Surrogate-model predictions

Crystal, Method, Remark, W_sep [J/m2]
WC-type MoP(101̄1)/C40 TaGe₂(101̄1) stack, ML-predicted r2SCAN+rVV10, -, 2.89
fcc Au(100)/cubic Rb₂TeCl₆(100) stack, ML-predicted r2SCAN+rVV10, this method failed a lab check: work of separation, 0.27
Ta₂Si(112) (CuAl2 structure) covered by Ni(001), ML-predicted r2SCAN+rVV10, "this method has passed no lab check, and failed one on pairs that react", 4.79
cubic LaPt₂(110)/perovskite LaRhO₃(001) stack, ML-predicted r2SCAN+rVV10, this method failed a lab check: work of separation, 2.92
fcc Au(110)/orthorhombic Pd₃Te₂(010) stack, ML-predicted r2SCAN+rVV10, -, 2.04
hexagonal Cd(0001)/hexagonal MoSe₂(0001) stack, ML-predicted r2SCAN+rVV10, this method failed a lab check: work of separation, 0.48
Y(0001) on VC(110) (rock salt structure), ML-predicted r2SCAN+rVV10, "this method has passed no lab check, and failed one on pairs that react", 4.43
F-43m ZnS(110) on C2/m SrBi2O4(100), ML-predicted r2SCAN+rVV10, -, 0.31
Pnma Cr3C(010) on P-3m1 Co2AlSi2(0001), ML-predicted r2SCAN+rVV10, -, 5.46
Cd(0001) on Mo2N(100) (anti-anatase structure), ML-predicted r2SCAN+rVV10, "this method has passed no lab check, and failed one on pairs that react", 1.84
cubic CsHgF₃(110)/tetragonal Rb₂CaH₄(001) stack, ML-predicted r2SCAN+rVV10, -, 0.33
α-Pa(110)/bcc Ta(110) stack, ML-predicted r2SCAN+rVV10, -, 4.03